{"compound": "Tb3Ni6Cr2 intermetallic", "space_group": "Im-3m", "method": "ML-DFT (r2SCAN)", "volume-normalized absorption cross section of a small nanosphere in water (700–1350 nm) [μm²/μm³]": 3.58}